Output of a DFT surrogate for possibly hypothetical materials (not first-principles results)

With ML-r2SCAN+rVV10, we obtain for amorphous Ga11In16Te73 (remark: a learned potential made the glass) a mass density of 5.6 g/cc.
With ML-r²SCAN, we obtain for Y21Al21Cu8Sn14Ir4 in Cmc21, orthorhombic a plasma energy of 1.9 eV.